Estimates for ideal, clean interfaces

Compound  Theory  Remark  Work of separation [J/m²]
I41/amd MoB(001) on Cmce BaB2Se6(001)  surrogate r2SCAN+rVV10  this method failed a lab check: work of separation  1
Ibam Ti6Ge5(010) on P4/nmm SnO(001)  surrogate r2SCAN+rVV10  this method failed a lab check: work of separation  0.92
Re(0001) deposited on BaGeF6(11-20)  surrogate r2SCAN+rVV10  this method failed a lab check: work of separation  0.58
P63/mmc La(0001) on Pmmn TaNi3(001)  surrogate r2SCAN+rVV10  -  3.51
PtAl(100) deposited on RuIn3(001)  surrogate r2SCAN+rVV10  this method failed a lab check: work of separation  2.21
P213 PdGa(100) on P4/nmm HfSiS(001)  surrogate r2SCAN+rVV10  -  0.96
Ni2Si(100) deposited on Pt2Ge(10-10)  surrogate r2SCAN+rVV10  -  4.05
Os(0001) on Re-ended ReB2(0001) (rhenium diboride structure)  surrogate r2SCAN+rVV10  this method has passed no lab check, and failed one on pairs that react  6.7